Approximate values from a learned model for known or invented materials (not first-principles results):

When InGaN (In fraction 0.1875)/In0.0625Al0.1875Ga0.75N grown on InN(0001) is calculated with ML-HSE06+SOC, the predicted band gap E_g of the second layer is 1.45 eV.
When In0.75Al0.0625Ga0.1875As0.6875P0.3125/InPSb (Sb fraction 0.3125) grown on InAs(110) is calculated with ML-HSE06+SOC, the predicted band gap E_g of the second layer is 0.509 eV.
When CdSe/Zn0.1875Mg0.8125Te on CdTe(110) is calculated with ML-HSE06+SOC, the predicted band gap E_g of the second layer is 2.44 eV.
When Al0.4375Ga0.5625Sb/In0.25Al0.375Ga0.375As0.0625Sb0.9375 on InAs0.75Sb0.25(001) is calculated with ML-HSE06+SOC, the predicted band gap E_g of the second layer is 0.86 eV.
We ran ML-HSE06+SOC on Si0.59375Ge0.28125Sn0.125/SiGe (Ge fraction 0.53125) grown on Ge(110) and found that its predicted band gap E_g of the second layer is 0.89 eV.
We ran ML-HSE06+SOC on GaAs/In0.125Al0.5625Ga0.3125As0.5P0.5 grown on GaAs(001) and found that its predicted band gap E_g of the second layer is 1.97 eV.
We ran ML-HSE06+SOC on GaAsP (P fraction 0.4375)/Si grown on Si0.78125Ge0.21875(001) and found that its predicted band gap E_g of the second layer is 1.07 eV.
When GaP/AlAsP (P fraction 0.9375) grown on GaAs(110) is calculated with ML-HSE06+SOC, the predicted band gap E_g of the second layer is 2.01 eV.
When GaSb/Hg0.0625Zn0.8125Mg0.125Te grown on GaSb(001) is calculated with ML-HSE06+SOC, the predicted band gap E_g of the second layer is 1.82 eV.
We ran ML-HSE06+SOC on AlGaAs (Al fraction 0.5625)/InGaAs (In fraction 0.3125) grown on MgS0.5Te0.5(110) and found that its predicted band gap E_g of the second layer is 0.295 eV.
When In0.3125Al0.6875As0.1875Sb0.8125/In0.4375Al0.5625As0.75P0.25 grown on InP(110) is calculated with ML-HSE06+SOC, the predicted band gap E_g of the second layer is 1.59 eV.
We ran ML-HSE06+SOC on InP/Al0.6875Ga0.3125As0.8125Sb0.1875 grown on GaP0.6875Sb0.3125(110) and found that its predicted band gap E_g of the second layer is 1.42 eV.
When Al0.9375Ga0.0625As0.5P0.5/GaAs grown on GaAs(110) is calculated with ML-HSE06+SOC, the predicted band gap E_g of the second layer is 1.30 eV.
We ran ML-HSE06+SOC on GaAs/GeSn (Sn fraction 0.0625) grown on Si(001) and found that its predicted band gap E_g of the second layer is 0.340 eV.
When InP/AlAs0.625Sb0.375 on InP(110) is calculated with ML-HSE06+SOC, the predicted band gap E_g of the second layer is 1.57 eV.
When In0.1875Ga0.8125N/In0.0625Al0.0625Ga0.875N on Al0.25Ga0.75N(10−10) is calculated with ML-HSE06+SOC, the predicted band gap E_g of the second layer is 3.17 eV.